Estimates, from a fitted model

compound | ML-estimated fundamental gap [electronvolts]
Li0.3Ag0.7InSe2: 1.48
La2TeS1.2O0.8: 2.27
NaLuSe2: 3.21
Bi2Se2O: 0.64
NdVS1.16O2.84: 2.06
Rb2Zn6O7: 3.20
BaVNO2: 1.99
Tl3SbSe3: 1.26